Machine-learning estimates, not calculations

estimated r2SCAN predicts that interstitially diffusing N in the +3 charge state in polar orthorhombic HfO2 has a migration energy of 1.08 eV.

surrogate HSE06 gives the first-neighbour pair formed by substitutional Nb on the Al site and the H interstitial in α-Al2O3 (space group R-3c) a pair binding energy at total charge -1 of 1.3 eV.